Approximate values from a learned model for possibly hypothetical materials

According to ML-DFT-PBEsol, the (101) surface of Y5Cu2Sb [I4/mcm] has an E<sub>surf</sub> of 1.15 J/m2. According to ML-r2SCAN+rVV10, the (31-40) surface of Y3AgSnSe7 [P63] has an E<sub>surf</sub> of 0.69 J/m2.